# Surrogate-model predictions for known or invented materials

As$_{3}$PSe$_{2}$Te$_{6}$Zr$_{15}$ (space group R$\bar{3}$m) by ML-r²SCAN → imaginary part of the interband dielectric function at 5 eV 9.5
Sr2HfF8 (space group Cm) by ML-r2SCAN shifted to the HSE06 gap → absorption coefficient at 589 nm from direct transitions 0.0 per μm
Zr3CaSn12 (space group P4/mmm) by ML-r²SCAN → elastic modulus c$_{33}$ 97 GPa
NH$_{4}$CuPO$_{4}$·H$_{2}$O (space group Pmn2$_{1}$) by ML-r2SCAN+U → specific heat at constant volume at 298 K 0.852 J g⁻¹ K⁻¹
Cd$_{3}$CrIn$_{2}$Mo$_{2}$O$_{18}$ (space group P$\bar{1}$) by ML-r2SCAN+rVV10 → net magnetic moment μ 0.000 μB per atom
Hg$_{0.5625}$Zn$_{0.4375}$S$_{0.5}$Se$_{0.5}$–ZnSe heterointerface, (001) orientation, at the in-plane lattice constant of ZnSe by ML-HSE06 + spin-orbit coupling → predicted band gap E$_{g}$ of ZnSe 2.35 eV
Ag$_{3}$F$_{8}$Zn$_{2}$ (space group C2/m) by ML-r²SCAN → lateral contraction ratio ν 0.400
FeSi$_{2}$Tm (space group Cmcm) by ML-r²SCAN → imaginary part of the interband dielectric function at 1.25 eV 23.3